Estimates, from a fitted model

For each compound: ML-estimated band gap [eV]; ML-estimated enthalpy of formation ΔH_f [eV per atom]; ML-estimated Young's modulus [gigapascals]
RbBa2Sb3O10, 3.34, -2.2, 151
CsSnCl2.49Br0.51, 2.53, -1.6, 25.4
Ge0.82ZnCu2Sn0.18S4, 2.00, -0.58, 89
Lu2CuO4, 1.64, -3.0, 184
AlN0.9As0.1, 4.71, -1.5, 272
Ca3Nb2ZnO9, 3.88, -3.0, 173
Ga0.25Bi0.75BrO, 2.67, -1.3, 54
NaAsPd2F10, 2.80, -2.1, 34.1
LiMn(MoO4)2, 2.30, -2.1, 73
Ca2Ga0.9FeBi0.1O5, 2.24, -2.6, 145
Mn0.8976Fe2.0944O4, 1.50, -1.8, 153
Cd2Ni3Sb3Te3S4, 0.69, -0.37, 55
Sr5(Bi7O13)2, 2.80, -1.7, 64
Ho1.9In0.1O3, 5.38, -3.8, 177
Ag0.05Li0.95MgSb, 1.16, -0.60, 62
Hg4GeSe6 (No. 9), 0.94, -0.26, 41.3